ZnHf9(1 1 0) in I-4, no. 82 by ML-DFT (r2SCAN) → specific surface energy 1.93 J/m^2
Rb2HgGeTe4 in I-42m by ML-r²SCAN+rVV10 → rigidity modulus 11.2 GPa
a-Hf0.9Mg0.1O1.38N0.35/GaN interface by ML-r²SCAN with hybrid band edges (remark: a learned potential made the glass; this method failed a lab check) → CBO (Hf0.9Mg0.1O1.38N0.35 − GaN) 1.34 eV
Co3Ir/a-ZrO2 by ML-DFT (r2SCAN) (remark: a learned potential made the glass; this method failed a lab check) → EWF 4.52 eV